Surrogate-model predictions

Compound; Theory; Remark; Result
Pm-3m Cu3Au(111) on Pm-3m NdCd(110); ML-estimated r2SCAN+rVV10; -; separation work 2.44 J/m²
I-42d CuAlTe2(110) on P3121 GeO2(10-11); ML-estimated r2SCAN+rVV10; -; separation work 1.13 J/m²
α-Al(111)/hexagonal Pd₂Ge(112̄1) stack; ML-estimated r2SCAN+rVV10; -; separation work 2.64 J/m²
orthorhombic perovskite SrRuO₃(010)/chalcopyrite CaGeN₂(001) stack; ML-estimated r2SCAN+rVV10; this method failed a lab check: work of separation; separation work 3.04 J/m²
cubic ZrRu(100)/cubic Ca(111) stack; ML-estimated r2SCAN+rVV10; -; separation work 2.94 J/m²
monoclinic TiS₃(001)/cubic MgTe₂(100) stack; ML-estimated r2SCAN+rVV10; -; separation work 0.24 J/m²
Pm-3m BaNbO3(100) on Pnnm NiSb2(101); ML-estimated r2SCAN+rVV10; -; separation work 1.31 J/m²
rhombohedral Ti₈C₅(011̄2)/antiperovskite Na₃OCl(100) stack; ML-estimated r2SCAN+rVV10; this method failed a lab check: work of separation; separation work 2.05 J/m²
pyrochlore Bi₂Ru₂O₇(100)/L12 VIr₃(100) stack; ML-estimated r2SCAN+rVV10; -; separation work 2.77 J/m²
hcp Lu(101̄1)/orthorhombic BaPd(010) stack; ML-estimated r2SCAN+rVV10; -; separation work 1.67 J/m²
Cmcm Nb2B3(010) on P-4m2 HgCdTe2(001) [zincblende (100)]; ML-estimated r2SCAN+rVV10; this method failed a lab check: work of separation; separation work 2.14 J/m²
hexagonal Mg(0001)/tetragonal Co₂B(211) stack; ML-estimated r2SCAN+rVV10; -; separation work 2.81 J/m²
tetragonal V₈N(100)/cubic LuS(100) stack; ML-estimated r2SCAN+rVV10; -; separation work 2.59 J/m²
P2/c MgWO4(110) on Pm-3m BaSnO3(110); ML-estimated r2SCAN+rVV10; -; separation work 1.51 J/m²
tetragonal CaHCl(001)/trigonal CaZn₂P₂(101̄1) stack; ML-estimated r2SCAN+rVV10; -; separation work 0.3 J/m²
orthorhombic PtSi(100)/hexagonal Re(101̄0) stack; ML-estimated r2SCAN+rVV10; -; separation work 3.87 J/m²
B1 NaI(110)/tetragonal Cs₂HgO₂(001) stack; ML-estimated r2SCAN+rVV10; -; separation work 0.28 J/m²
Pd(001) on SiO2(001) (α-cristobalite structure); ML-estimated r2SCAN+rVV10; this method failed a lab check: a work of adhesion's change between two substrates; ideal work of separation (W_sep) 1.7 J/m²
cubic ZrC(100)/cubic BP(110) stack; ML-estimated r2SCAN+rVV10; this method failed a lab check: work of separation; separation work 1.63 J/m²
Cmcm YSi(111) on I41/amd Sn(101); ML-estimated r2SCAN+rVV10; -; separation work 1.53 J/m²
hexagonal Ta₃AlC₂(0001)/cubic Ca(100) stack; ML-estimated r2SCAN+rVV10; -; separation work 2.1 J/m²
hexagonal AlB₂(101̄2)/rhombohedral B₆P(101̄1) stack; ML-estimated r2SCAN+rVV10; this method failed a lab check: work of separation; separation work 2.72 J/m²
Cmcm Pd3Te2(010) on Pnma Ir2Si(100); ML-estimated r2SCAN+rVV10; -; separation work 3.1 J/m²
La(111) on Ta-ended Ta2N(0001) (ε-Fe2N structure); ML-estimated r2SCAN+rVV10; this method has passed no lab check, and failed one on pairs that react; ideal work of separation (W_sep) 3.21 J/m²
tetragonal Cu₂CdSiTe₄(110)/tetragonal AlInAs₂(100) [zincblende (110)] stack; ML-estimated r2SCAN+rVV10; -; separation work 0.8 J/m²
hexagonal Pt₂B(101̄0)/cubic TiRu(110) stack; ML-estimated r2SCAN+rVV10; -; separation work 4.84 J/m²
hexagonal Ti(0001)/chalcopyrite MgGeP₂(100) stack; ML-estimated r2SCAN+rVV10; this method failed a lab check: work of separation; separation work 3.37 J/m²
β′-TaRu(110)/cubic BaSnO₃(110) stack; ML-estimated r2SCAN+rVV10; this method failed a lab check: work of separation; separation work 3 J/m²
B2 VTc(110)/stannite Cu₂CdSnTe₄(001) stack; ML-estimated r2SCAN+rVV10; this method failed a lab check: work of separation; separation work 2.16 J/m²
Cmcm NbB(010) on R-3c GaF3(01-12); ML-estimated r2SCAN+rVV10; this method failed a lab check: work of separation; separation work 2.48 J/m²
Ca(001) coating on ZnGa₂O₄(001); ML-estimated r2SCAN+rVV10; this method failed a lab check: a work of adhesion's change between two substrates; ideal work of separation (W_sep) 1.8 J/m²
Ca(111) coating on Mo-terminated Mo₃Si(110); ML-estimated r2SCAN+rVV10; this method has passed no lab check, and failed one on pairs that react; ideal work of separation (W_sep) 2.34 J/m²